A fitted model's guesses for known or invented materials (not simulated directly)

At the ML-HSE06 hybrid DFT level, the (010) surface of SmAcBe2O5 (P2_1/c, no. 14) (from the bulk band edges) (remark: 4f levels left out) shows a VBM depth below vacuum of 6.59 eV.
At the ML-HSE06 hybrid DFT level, the (010) surface of C13H14O3 (P-1, no. 2) (from the bulk band edges) shows a VBM depth below vacuum of 5.71 eV.
At the ML-HSE06 hybrid DFT level, the (10-11) surface of CoCd2O3 (R-3m) (from the bulk band edges) shows a VBM depth below vacuum of 5.40 eV.
At the ML-r2SCAN meta-GGA level, the (10-12) surface of Na5PH3S2NO11 (P3, no. 143) (from the bulk band edges) shows a VBM depth below vacuum of 6.22 eV.
According to ML-r2SCAN meta-GGA, the (001) surface of Sr2ZnGe2OSe6 (P-42_1m, no. 113) (from the bulk band edges) has a VBM depth below vacuum of 5.88 eV.
At the ML-HSE06 hybrid DFT level, the (001) surface of In2CdSiS4 (I-42m) (from the bulk band edges) shows a VBM depth below vacuum of 4.84 eV.
According to ML-HSE06 hybrid DFT, the (01-11) surface of Sr10(AsO4)6S (P-3, no. 147) (from the bulk band edges) has a VBM depth below vacuum of 5.41 eV.
At the ML-HSE06 hybrid DFT level, the (11-1) surface of PdO (C2/c) (from the bulk band edges) shows a VBM depth below vacuum of 6.25 eV.